Estimated by a model fitted to DFT

[surrogate r2SCAN+rVV10] cubic TaN (100)/TaSe3 (001) interface: work of separation per unit area = 1.47 J m-2
[surrogate r2SCAN+rVV10] cubic NbN (100)/Sr4P2O (001) interface (remark: this method failed a lab check: work of separation): work of separation per unit area = 0.88 J m-2
[surrogate r2SCAN+rVV10] Fd-3m Bi2Ru2O7(100) on Pna21 MgSiN2(010) (remark: this method failed a lab check: work of separation): work of separation per unit area = 2.26 J m-2
[surrogate r2SCAN+rVV10] Pt2Ge3 (100)/Ti2N (110) interface: work of separation per unit area = 4.86 J m-2
[surrogate r2SCAN+rVV10] Y (0001) coating on TiSi-ended Ti5Si3 (0001) (remark: this method has passed no lab check, and failed one on pairs that react): interface separation energy = 2.87 J m-2
[surrogate r2SCAN+rVV10] Fe4N (111)/KLaTe2 (0001) interface (remark: this method failed a lab check: work of separation): work of separation per unit area = 0.37 J m-2
[surrogate r2SCAN+rVV10] Ag (001) coating on β-gallia-type Ga2O3 (010) (remark: this method failed a lab check: a work of adhesion's change between two substrates): interface separation energy = 1.33 J m-2
[surrogate r2SCAN+rVV10] F-43m GaSb(110) on Pnma PbCl2(101): work of separation per unit area = 0.56 J m-2
[surrogate r2SCAN+rVV10] LaS (100)/ZrB12 (100) interface: work of separation per unit area = 2.07 J m-2
[surrogate r2SCAN+rVV10] LaCd (110)/Cu3NbSe4 (100) interface (remark: this method failed a lab check: work of separation): work of separation per unit area = 1.44 J m-2
[surrogate r2SCAN+rVV10] PbSe (100)/hexagonal BN (0001) interface: work of separation per unit area = 0.34 J m-2
[surrogate r2SCAN+rVV10] Ce(111) on HfSi(111) (FeB structure) (remark: this method has passed no lab check, and failed one on pairs that react): interface separation energy = 2.75 J m-2
[surrogate r2SCAN+rVV10] Pm-3m HfIr3(111) on P6/mmm YGa2(0001): work of separation per unit area = 3.7 J m-2
[surrogate r2SCAN+rVV10] TaN (11-20) [P-6m2]/ScPt3 (111) interface: work of separation per unit area = 4.49 J m-2
[surrogate r2SCAN+rVV10] Pm-3m TiTc(100) on C2/m TaSb2(10-1): work of separation per unit area = 2.71 J m-2
[surrogate r2SCAN+rVV10] TiSi2 (111) [Fddd]/TaRu (111) interface: work of separation per unit area = 4.54 J m-2
[surrogate r2SCAN+rVV10] TaGe2 (10-11)/HfSi2 (021) interface: work of separation per unit area = 2.7 J m-2
[surrogate r2SCAN+rVV10] WC (10-10)/cubic HfO2 (110) interface (remark: this method failed a lab check: work of separation): work of separation per unit area = 1.55 J m-2
[surrogate r2SCAN+rVV10] Sr (001) coating on Li-ended LiAlO2 (101) (remark: this method failed a lab check: a work of adhesion's change between two substrates): interface separation energy = 0.71 J m-2
[surrogate r2SCAN+rVV10] Pnma SnSe(100) on P63/mmc Sc2O2S(0001): work of separation per unit area = 0.39 J m-2
[surrogate r2SCAN+rVV10] Zr2Ni (110)/TiB2 (0001) interface: work of separation per unit area = 7.05 J m-2
[surrogate r2SCAN+rVV10] Ag (110)/cubic GeTe (100) interface (remark: this method failed a lab check: work of separation): work of separation per unit area = 1.12 J m-2
[surrogate r2SCAN+rVV10] Ni3N (10-11)/BaNbO3 (100) interface: work of separation per unit area = 2.93 J m-2
[surrogate r2SCAN+rVV10] BaNbO3 (100)/Sb2TeSe2 (0001) interface (remark: this method failed a lab check: work of separation): work of separation per unit area = 0.89 J m-2